# Properties predicted by machine learning for known or invented materials (not first-principles results)

We ran ML-r2SCAN on a-La0.7Ga0.3O1.5 (remark: a learned potential made the glass) and found that its formation energy per atom (ΔE_f) is -3.13 eV/atom. When a-Se51As25Sb13Ge11 is calculated with ML-r2SCAN+D3 (remark: a learned potential made the glass), the formation energy per atom (ΔE_f) is -0.09 eV/atom. When a-La2O3-SiO2-SrO (34.2 mol% SrO and 26.6 mol% La2O3, balance SiO2) is calculated with ML-r2SCAN (remark: a learned potential made the glass), the formation energy per atom (ΔE_f) is -3.39 eV/atom. When a-SiO2-MgO-Y2O3-TiO2 (29.9 mol% MgO, 7.5 mol% TiO2 and 7 mol% Y2O3, balance SiO2) is calculated with ML-r2SCAN (remark: a learned potential made the glass), the formation energy per atom (ΔE_f) is -3.07 eV/atom. We ran ML-r2SCAN on amorphous As81Al19 oxynitride with 8% N (remark: a learned potential made the glass) and found that its formation energy per atom (ΔE_f) is -1.96 eV/atom. We ran ML-r2SCAN+D3 on a-S68Ge32 (remark: a learned potential made the glass) and found that its formation energy per atom (ΔE_f) is -0.26 eV/atom. We ran ML-r2SCAN+D3 on a-Se34Te33Ga15Si12As6 (remark: a learned potential made the glass) and found that its formation energy per atom (ΔE_f) is -0.23 eV/atom. We ran ML-r2SCAN on a-La0.43Si0.42Sr0.15OxNy (N/(N+O) = 0.37) (remark: a learned potential made the glass) and found that its formation energy per atom (ΔE_f) is -2.60 eV/atom. We ran ML-r2SCAN on amorphous Mn65Si28Ta7 oxynitride with 40% N (remark: a learned potential made the glass) and found that its formation energy per atom (ΔE_f) is -1.82 eV/atom. When a-Si0.75Sc0.25OxNy (N/(N+O) = 0.19) is calculated with ML-r2SCAN (remark: a learned potential made the glass), the formation energy per atom (ΔE_f) is -2.68 eV/atom. We ran ML-r2SCAN on a-Ga2O3-Ta2O5-MgO-Al2O3 (16.5 mol% MgO, 15.6 mol% Ta2O5 and 8.3 mol% Al2O3, balance Ga2O3) (remark: a learned potential made the glass) and found that its formation energy per atom (ΔE_f) is -2.53 eV/atom. We ran ML-r2SCAN+D3 on a-Se73Al27 (remark: a learned potential made the glass) and found that its formation energy per atom (ΔE_f) is -0.48 eV/atom.